Estimates for ideal, clean interfaces

- CoGe (100)/AlAsO₄ (011̄2) interface: ML-r2SCAN+rVV10 (remark: this method failed a lab check: work of separation) work of separation 1.34 J/m²